Machine-learning estimates, not calculations

At the ML-HSE06 level, barium substituting for zinc paired with hafnium substituting for zinc in InGaZnO4 (space group P2/m) (an ordered alloy) shows a neutral-state association energy of 0.2 eV.

According to ML-HSE06, the Si_Zr-Cu_i pair in monoclinic ZrO2 (space group P21/c) has a binding energy with the Fermi level at the host's own trapped hole's level of 0.53 eV.

According to estimated HSE06, substitutional Al on the Hf sublattice next to Sr in place of one Hf atom in HfZrO4 (space group Pc) (an ordered alloy) has an energy gain upon Al_Hf(-1) + Sr_Hf(-2) → Al_Hf–Sr_Hf(-3) of 0.09 eV.

At the ML-estimated HSE06 level, a complex of one K atom in an interstitial position and Mg substituting for In at nearest-neighbour separation in bixbyite In2O3 (space group Ia-3) shows a complex binding energy for total charge +1 of 0.34 eV.

At the estimated HSE06 level, the 1NN complex of an interstitial H atom with the K_Hf substitutional defect in monoclinic HfO2 shows a binding energy (positive if they attract) (K_Hf(-1) + H_i(+1) → K_Hf–H_i(0)) of 0.77 eV.

According to ML-predicted HSE06, one S atom in place of a host Si atom and the Fe interstitial side by side in 4H-SiC has a binding energy (attraction positive) for S_Si(+1) + Fe_i(0) → S_Si–Fe_i(+1) of 0.82 eV.

At the ML-predicted HSE06 level, a Na atom occupying a Si site next to a Cu atom at an interstitial site in α-quartz SiO2 shows a binding energy (positive if they attract) (Na_Si(+1) + Cu_i(+1) → Na_Si–Cu_i(+2)) of 1.95 eV.

At the surrogate HSE06 level, In on the Ga sublattice paired with an empty Ga lattice site at nearest-neighbour distance in wurtzite GaN shows a binding energy for In_Ga(0) + v_Ga(-3) → In_Ga–v_Ga(-3) of 0.09 eV.

At the surrogate HSE06 level, a nearest-neighbor pair of a Li interstitial and Pd substituting for Si in c-Si shows an energy lowering upon pairing, Pd_Si(-1) + Li_i(+1) → Pd_Si–Li_i(0) of 0.68 eV.

At the ML-HSE06 level, Cu on Al's site next to interstitial Cu in α-Al2O3 shows a binding energy (positive if they attract) (Cu_Al(-2) + Cu_i(-1) → Cu_Al–Cu_i(-3)) of 0.19 eV.

According to ML-predicted HSE06, the nearest-neighbour configuration of Ag occupying one Si site and one C atom in place of a host O atom in sinoite (Si2N2O) has an energy released by the reaction Ag_Si(0) + C_O(+1) → Ag_Si–C_O(+1) of 3.45 eV.

At the ML-HSE level, Si on Ge's site next to interstitial vanadium (V, which isn't a vacancy) in diamond-cubic Ge (space group Fd-3m) shows a binding energy Eb (positive if bound) for (Si_Ge–vanadium_i)⁺ from Si_Ge⁰ + vanadium_i⁺ of 0.12 eV.

According to ML-HSE06, a complex of a Re atom occupying a Ti site and a V_Ti vacancy in rutile TiO2 has a pair binding energy at total charge -1 of 1.16 eV.

According to ML-HSE06, the Sb_Si-K_i complex in β-Si3N4 (space group P63/m) has a binding energy for all-neutral constituents of 3.68 eV.

According to ML-estimated HSE06, a vacancy of O next to interstitial N in B4 ZnO has a binding energy (positive if they attract) (v_O(+2) + N_i(0) → v_O–N_i(+2)) of 1.07 eV.

According to surrogate HSE06, the 1NN complex of a single Cl atom replacing N with one Ge atom in place of a host Al atom in wurtzite AlN has an equilibrium binding energy at the valence band's top of -1.44 eV.

At the surrogate HSE06 level, a Mn atom occupying a Ge site paired with a missing O atom in alpha-quartz GeO2 (space group P3121) shows a binding energy in the neutral charge state of 0.45 eV.

At the ML-HSE06 level, Se on S's site next to interstitial Li in 2H-WS2 (space group P63/mmc) shows a binding energy with pair and constituents neutral of -0.09 eV.

According to ML-HSE06, Sn on Ga's site next to interstitial vanadium (V, which isn't a vacancy) in beta-Ga2O3 (space group C2/m) has an E$_{bind}$ for (Sn$_{\mathrm{Ga}}$–vanadium$_{\mathrm{i}}$)$^{••}$ formed from Sn$_{\mathrm{Ga}}^{•}$ + vanadium$_{\mathrm{i}}^{•}$ (> 0 is attractive) of -0.39 eV.

At the ML-predicted HSE06 level, substitutional Ba on the Ga sublattice next to an extra, interstitial H atom in ZB GaAs shows a charge-conserving binding energy for Ba_Ga(-1) + H_i(+1) → Ba_Ga–H_i(0) of 0.93 eV.

According to estimated HSE06, the N_i-O_i complex in SiGe, ordered as zinc blende (the real alloy is random) has a binding energy of the complex formed via N_i(-1) + O_i(0) → N_i–O_i(-1) of 0.8 eV.

At the estimated HSE06 level, Ti on Be's site next to interstitial Cl in wurtzite BeO shows an energy gain upon Ti_Be(0) + Cl_i(0) → Ti_Be–Cl_i(0) of 1.84 eV.